Rough figures, taken from calculations and perturbed at random

formula & symmetry & system & method & remark & result \\
\hline
wurtzite AlN & P63mc & Mg_Al-V_Al pair & approximate HSE06 & Mg_Al–v_Al(+2) can rearrange into a lower defect; the host may rearrange around Mg_Al–v_Al(+2); Mg_Al–v_Al can rearrange into a lower defect & ε(+2/0) − E_V 0.33 eV \\
monoclinic HfO2 & - & Nb occupying one Hf site directly beside C on the O sublattice & approximate HSE06 & - & Fermi-level-dependent binding energy at mid-gap 1.11 eV \\
InP & - & Al_In-V_In pair in charge state -3, zinc-blende & approximate r2SCAN & - & long-range migration barrier (in all three dimensions) 1.91 eV \\
rock-salt MgO & - & O vacancy beside B at a Mg site & approximate HSE06 & B_Mg–v_O can rearrange into a lower defect & +2/+1 level relative to the VBM 3.73 eV \\
HfZrO4 & Pc & first-neighbour pair formed by a vacant Hf site and the H interstitial, an ordered alloy & approximate HSE06 & v_Hf–H_i(-5) may not be converged & transition level above valence band (-3/-5) 4.26 eV \\
diamond cubic Si & Fd-3m & sulfur atom occupying a silicon site next to an extra, interstitial chlorine atom & approximate HSE06 & - & binding energy (positive if they attract) (S_Si(0) + Cl_i(+1) → S_Si–Cl_i(+1)) 1.96 eV \\
crystalline InGaZnO4, with Ga and Zn ordered in rows & - & Al_Ga-F_O pair & approximate HSE06 & - & complex binding energy for total charge +1 -0.16 eV \\
wurtzite ZnO & P63mc & N on O's site next to Na on Zn's site & approximate HSE06 & N_O–Na_Zn(+4) may not be converged & (+4/+2) level measured from the valence band maximum 0.46 eV \\
4H-SiC & - & C occupying one Si site adjacent to O substituting for C & approximate HSE06 & - & binding energy for E_F pinned at the valence band's top 1.65 eV \\
BN & F-43m & vacancy of N next to interstitial H & approximate HSE06 & the atom fills the vacancy; v_N–H_i can rearrange into a lower defect & +2/+1 level, VBM-referenced 3.34 eV \\
sapphire (Al2O3) & - & Zn on Al's site next to interstitial H & approximate HSE06 & - & transition level above valence band (+1/0) 0.76 eV \\
ZrSiO4 & I41/amd & N-on-O substitution with the N_O substitutional defect as its nearest neighbour & approximate HSE06 & N_O–N_O(+4) may not be converged; the host may rearrange around N_O–N_O(+3); the host may rearrange around N_O–N_O(+4) & +4/+3 level, VBM-referenced 1.06 eV \\